Calculated results with some random noise added

approximate HSE06 hybrid DFT run on h-BN, vacancy on the boron sublattice next to a hydrogen interstitial defect (V_{B}–Hᵢ) finished: transition level below conduction band (0/-1) = 3.76 eV
approximate HSE06 hybrid DFT run on zincblende GaSb, sulfur diffusing interstitially, net charge 0 (remark: The final single points moved r2SCAN's barrier by -0.23 eV, so it depends on the k-points, or on which electronic state a run finds) finished: migration barrier (in all three dimensions) = 0.91 eV
approximate HSE06 hybrid DFT run on monoclinic HfO2 (P21/c), S on O's site next to S on O's site (remark: a level of S_O–S_O may be missing) finished: binding energy (positive if they attract) (S_O(0) + S_O(+2) → S_O–S_O(+2)) = 1.36 eV
approximate HSE06 hybrid DFT run on 4H-SiC (P63mc), vanadium (V, which isn't a vacancy) on Si's site next to a vacancy of Si (remark: vanadium_Si–v_Si(+1) can rearrange into a lower defect; vanadium_Si–v_Si(0) can rearrange into a lower defect; vanadium_Si–v_Si can rearrange into a lower defect) finished: transition level above valence band (+1/0) = -0.1 eV